Neural-network predictions for materials that may not exist

[ML-r2SCAN+rVV10] Li2Al2Zn2SiSe6S2 in P21/c: vibrational free energy (50 K) = 39.9 meV/atom
[ML-DFT (r2SCAN)] KH2C10Te8Se4 in P-1: Young's modulus = 18.0 GPa
[ML-r2SCAN+U] Rb2MnVO5 in P21: distance to the next conduction band of its spin = 0.03 eV
[ML-DFT (r2SCAN)] monoclinic NbC6Co2 in #12: lowest plasma frequency = 1.91 eV
[ML-r2SCAN+rVV10 shifted to the HSE06 gap] orthorhombic BaTeS3 in #62: onset of direct absorption at 1 per μm = 2.86 eV
[ML-r2SCAN+rVV10 shifted to the HSE06 gap] monoclinic CeBaTl2S4 in #10: birefringence at long wavelengths = 0.138
[ML-r2SCAN+rVV10] cubic BeZn3Te4 in #215: universal anisotropy index = 0.52
[ML-DFT (r2SCAN)] tetragonal Sn9Ag4Ca8Sr3 in #81: interband ε2 (0.5 eV) = 28.4
[ML-hybrid DFT (HSE06)] cubic BiNaCs2F6 in #225: predicted band gap with spin-orbit coupling = 5.58 eV
[ML-DFT (r2SCAN)] Ba5SF4 in I4/m: elastic constant (C12) = 28 GPa
[ML-hybrid DFT (HSE06)] BeSiAsP in I212121, C on As's site (remark: further charges may be stable): transition level below conduction band (0/-1) = 1.47 eV
[ML-DFT (r2SCAN)] cubic ZnPtRuMg in #216: volume = 14.2 Å³/atom
[ML-r2SCAN shifted to the HSE06 gap] hexagonal Ta6Ca3Si4O26 in #189: refractive index at 589 nm (across c) = 1.90
[ML-DFT (r2SCAN)] tetragonal TeNb3Ir4 in #123: formation energy with spin-orbit coupling = -0.42 eV/atom
[ML-DFT (r2SCAN)] tetragonal Ni2TbB2C in #139: wavelength (dip in reflectance) = 516 nm
[ML-DFT (r2SCAN)] hexagonal CrEu3N3 in #176: isochoric specific heat at 298 K = 0.264 J/(g K)
[ML-DFT (r2SCAN)] hexagonal Al6Li in #191: least unscreened plasma energy over polarisations = 8.51 eV
[ML-DFT (r2SCAN)] cubic CrBe3N4 in #215: magnetic moment = 0.000 μB/atom
[ML-r2SCAN+rVV10 with HSE06 band edges] ThO2 (110) (Fm-3m)/MoSe2 (0001) (P63/mmc), lattice match 2: conduction offset (film less substrate) = 3.96 eV
[ML-DFT (r2SCAN)] triclinic Al2Ti4N in #2: plasmonic quality −ε1/ε2 at 633 nm = 0.01
[ML-DFT (r2SCAN)] tetragonal Pt2Rh4Y2N in #139: elastic constant (C12) = 145 GPa
[ML-DFT (r2SCAN)] cubic Al6Zn4O13 in #217: strongest infrared line's intensity = 5785 km/mol
[ML-DFT (r2SCAN)] orthorhombic Ga3Nb2Sc5As2O22 in #32: hole Frohlich coupling = 5.9
[ML-DFT (r2SCAN)] hexagonal Ni3Al12Mg10Y12 in #176: lowest plasma frequency = 1.60 eV